compound; symmetry; system; method; result
monoclinic LaMgVO5; P21/c, #14; temperature: 300 K; ML-r2SCAN+U; monoisotopic lattice thermal conductivity 2.83 W/m-K
tetragonal GdBi2O4F; P4/mmm, #123; temperature: 300 K; ML-r2SCAN; monoisotopic lattice thermal conductivity 6.0 W/m-K
orthorhombic Rb2Mg3SiP4; C222, #21; -; ML-r2SCAN; lattice contribution to the thermal conductivity at room temperature (directional average, single isotope per element, r2SCAN + BTE) 2.02 W/m-K
cubic BeV3O9; Pa-3, #205; temperature: 300 K; ML-r2SCAN; monoisotopic lattice thermal conductivity 1.70 W/m-K
monoclinic GdZnInP2S2; P21/c, #14; -; ML-r2SCAN+rVV10; lattice contribution to the thermal conductivity at room temperature (directional average, single isotope per element, r2SCAN + BTE) 2.50 W/m-K
Cd4SnAs2Se3; I-4m2; at 300 K; ML-r2SCAN+rVV10; monoisotopic lattice thermal conductivity 4.7 W/m-K
tetragonal Mg5Te4S; I-4, #82; temperature: 300; ML-r2SCAN+rVV10; lattice contribution to the thermal conductivity at room temperature (directional average, single isotope per element, r2SCAN + BTE) 8.1 W/m-K
Cs2MgZnP2; Ibam; at 300 K; ML-r2SCAN+rVV10; monoisotopic lattice thermal conductivity 2.29 W/m-K